None of the values below was calculated or measured; each is a machine-learned estimate of what the named method would yield. Some random noise has been added.

In the case of an interstitial Pt atom added to a vacancy decorated with two Al on adjacent substitutional sites in germanium, the incremental binding energy (separate cluster and interstitial minus the combined complex, all neutral) from surrogate HSE06 is 3.9 eV.
The surrogate HSE06 prediction for the neutral-pair binding energy of the first-neighbour pair formed by the Ti interstitial and a substitutional P atom in germanium is 0.70 eV.
If surrogate HSE06 is used for ZnO (P63mc) with an extra Mo atom between lattice sites sitting right next to Br occupying one O site, the resulting binding energy (drop in energy from two distant neutral defects to one neutral pair) is about -0.8 eV.
As for an interstitial Hf atom located at the Si(001)/Cu2As boundary (remark: an idealized interface), the interface segregation energy (referenced to the dopant inside the semiconductor, negative if the best interface site attracts it) with surrogate r2SCAN comes out at about -2.4 eV.
Next is the Co interstitial located at the Si(110)/RhO2 boundary (remark: an idealized interface), where surrogate r2SCAN puts the solute segregation energy (energy with the dopant at its preferred interface site less that with it in the semiconductor) at -0.6 eV.
For Rh(001) in contact with monazite-type LaPO4(010) across an interface containing S at 8.1 atoms per nm² (remark: not checked against measurements), the surrogate r2SCAN relaxed interfacial work of separation is 0.18 J/m2.
Surrogate r2SCAN | Sn occupying one Si site at the Rh2Si/SiGe(001) interface (remark: an idealized interface) | segregation energy (negative when the best interface site is more stable than a site inside the semiconductor) | -0.31 eV
Note that the surrogate HSE06 neutral complex binding energy for substitutional Nb on the Si site directly beside an extra Zn atom between lattice sites in hafnon, HfSiO4 is 0.2 eV.
The predicted neutral binding energy (referenced to the two isolated neutral defects, positive if pairing is favoured) for the N_P substitutional defect and one Bi atom in place of a host P atom on neighbouring sites in InP (F-43m), using surrogate HSE06, is about 0.4 eV.
For a system consisting of the TiN(001)/ε-TaN-type TaN(10-11) stack with S at 6.0 atoms per nm² between the layers (remark: not checked against measurements), the surrogate r2SCAN relaxed work of separation (cost per unit area of detaching the film, with the impurity on the more favourable face) is 0.50 J/m².
For a system consisting of the interface between W(110) and LaAlO3(10-14) (rhombohedral perovskite structure) containing 7.4e14 B atoms per square centimetre (remark: not checked against measurements), the surrogate r2SCAN relaxed work of separation (impurity left on the energetically preferred surface) is about 1.4 J/m2.
Estimated complex binding energy (sum of the two neutral formation energies minus that of the neutral pair) for the 1NN complex of Ta at an interstitial site with the Sc_Hf substitutional defect in HfO2 (Pca21) (surrogate HSE06): about 5.70 eV.
The value we adopt for the surrogate HSE06 binding energy of an interstitial B atom paired with an extra Nb atom between lattice sites at nearest-neighbour distance in fluorite CeO2 (remark: all defects neutral) is 0.65 eV.
According to surrogate r2SCAN, the segregation energy (energy change on moving the dopant from inside the semiconductor to its most stable interface site) for one Au atom in an interstitial position where Yb3Ge5 meets Ge(001) (remark: an idealized interface) equals about -3.11 eV.
Entry for one Cu atom in an interstitial position at an interface site in the Pt2Si (ThH2 type)/Si(111) stack (remark: an idealized interface): surrogate r2SCAN segregation energy (negative when the best interface site is more stable than a site inside the semiconductor) = -1.4 eV.
Checked the surrogate HSE06 binding energy (separated minus paired, all defects neutral) for a defect pair in monolayer MoTe2 with Bi on the Mo sublattice next to an added Cl atom on top of the layer and got about 0.8 eV.
Property: sequential binding energy (energy with which the preformed neutral cluster holds one further neutral interstitial); system: silicon containing a single Cu interstitial attached to a dopant-vacancy complex of composition C2V; surrogate HSE06 value: 3.4 eV.
